Calculated results with some random noise added

## ferroelectric orthorhombic HfO$_2$, Al-on-Hf substitution adjacent to a Mg-on-Hf substitution (AlHf–MgHf)
approximate HSE06 hybrid DFT results
remark: the host may rearrange around Al_Hf–Mg_Hf(0); the host may rearrange around Mg_Hf(0)
complex binding energy (neutral pair from neutral constituents, positive = bound): 1.11 eV

## wurtzite AlN (space group P63mc), C on N's site next to Ge on Al's site
approximate HSE06 hybrid DFT results
complex binding energy (C$_\text{N}^{0}$ + Ge$_\text{Al}^{+1}$ -> (C$_\text{N}$–Ge$_\text{Al}$)$^{+1}$, positive = bound): 0.78 eV

## β-Ga$_2$O$_3$ (space group C2/m), Ca-on-Ga substitution adjacent to a Li-on-Ga substitution (CaGa–LiGa)
approximate HSE06 hybrid DFT results
complex binding energy (Ca$_\text{Ga}^{-1}$ + Li$_\text{Ga}^{0}$ -> (Ca$_\text{Ga}$–Li$_\text{Ga}$)$^{-1}$, positive = bound): 1.23 eV

## ordered Hf$_{0.5}$Zr$_{0.5}$O$_2$ (space group Pc), O vacancy defect adjacent to a Zr vacancy defect (VO–VZr), long-range-ordered alloy
approximate HSE06 hybrid DFT results
remark: v_O–v_Zr(-6) may not be converged
(-4/-6) defect level above the top of the valence band: 5.19 eV

## corundum (Al$_2$O$_3$), Zn-on-Al substitution (ZnAl)
approximate HSE06 hybrid DFT results
(0/-1) defect level above the top of the valence band: 0.62 eV